Machine-learning estimates, not calculations

surrogate r²SCAN+rVV10 gives a P-6m2 WC(10-10)/R-3m Cs2O(0001) junction (remark: this method failed a lab check: work of separation) a W_sep of 0.79 J/m^2.
surrogate r²SCAN+rVV10 gives a Pnma GdAlO3(100)/Fd-3m C(110) junction a W_sep of 1.68 J/m^2.
surrogate r²SCAN+rVV10 gives a P42/nmc Nb4O5(100)/Pm-3n Mo3Ge(100) junction a W_sep of 4.32 J/m^2.
surrogate r²SCAN+rVV10 predicts that a P63/mmc Mg(10-11)/Imma BaAg2(011) junction has a W_sep of 1.23 J/m^2.
surrogate r²SCAN+rVV10 gives WO2(100) covered by Al(111) (remark: this method has passed no lab check, and failed one on pairs that react) a W_sep of 1.7 J/m^2.
surrogate r²SCAN+rVV10 predicts that Ga-terminated Ti2GaC(0001) covered by Pd(001) (remark: this method has passed no lab check, and failed one on pairs that react) has a W_sep of 4.58 J/m^2.
surrogate r²SCAN+rVV10 gives a Fm-3m HfN(100)/I4/mmm Pt2Si(112) junction a W_sep of 2.98 J/m^2.
surrogate r²SCAN+rVV10 gives a C2/c ZnSiO3(110)/P-3m1 SnS2(0001) junction a W_sep of 0.28 J/m^2.
surrogate r²SCAN+rVV10 predicts that an I4/mcm Ta2B(101)/P-3m1 Mg3Nb6O11(10-10) junction (remark: this method failed a lab check: work of separation) has a W_sep of 3.37 J/m^2.
surrogate r²SCAN+rVV10 predicts that a Fd-3m PrMg2(111)/Fd-3m HfW2(110) junction has a W_sep of 3.26 J/m^2.
surrogate r²SCAN+rVV10 gives Cmcm ScSi(001) on P63mc AlN(11-20) (remark: this method failed a lab check: work of separation) a W_sep of 2.13 J/m^2.
surrogate r²SCAN+rVV10 predicts that a P-3m1 Tm2O2S(0001)/P63/mmc GaSe(0001) junction has a W_sep of 0.44 J/m^2.